Q: What does ML-r2SCAN+rVV10 give for ZnIn2Se2S2 in C2 (remark: without LO-TO splitting)?
A: The highest zone-center phonon frequency is 312 cm⁻¹.